These calculated values have been blurred a little, so none is exact.

Question: For an As vacancy (V_As) in c-boron monoarsenide (remark: v_As(+1) can rearrange into a lower defect; v_As(0) can rearrange into a lower defect), what is the (+/0) defect level above the top of the valence band in approximate r²SCAN? Answer: 0.53 eV.
With approximate r²SCAN, the (0/2−) defect level above the top of the valence band for N on O's site next to interstitial Cu in alpha-Al2O3 (R-3c) (remark: the host may rearrange around N_O–Cu_i(-2)) is about 6.6 eV.
Turning to the C-Mg pair (C_O–Mg_Si) in alpha-quartz silicon(IV) oxide (P3221, trigonal) (remark: C_O–Mg_Si(+2) has rearranged away from the named sites; C_O–Mg_Si(+2) may not be converged; C_O–Mg_Si(+1) may not be converged), the approximate PBE0 (2+/+) defect level above the top of the valence band amounts to about 3.30 eV.
In the approximate r²SCAN description of a carbon divacancy (V_C–V_C) in 4H-carborundum (P63mc, hexagonal), the (0/−) defect level above the top of the valence band is about 2.2 eV.
With the approximate r²SCAN functional, the (0/−) defect level above the top of the valence band for the Sn-vacancy pair (Sn_In–V_P) in ZB indium monophosphide (remark: at or just beyond a band edge in HSE06) works out to about 0.99 eV.
